According to ML-r²SCAN+U, CrMn3O8 (space group Cm) has a predicted hydrostatic deformation potential of the lowest direct gap (dE/d ln V) of 0.1 eV.
According to ML-r²SCAN+U, CsZnMoF6 (space group P1) has a predicted hydrostatic deformation potential of the lowest direct gap (dE/d ln V) of -1.6 eV.
At the ML-r²SCAN level, Ag3BiAs2S6 (space group P-1) shows a predicted hydrostatic deformation potential of the lowest direct gap (dE/d ln V) of 1.6 eV.
At the ML-r²SCAN level, Ba5Nb2O10 (space group Cmc21) shows a predicted hydrostatic deformation potential of the lowest direct gap (dE/d ln V) of 1.0 eV.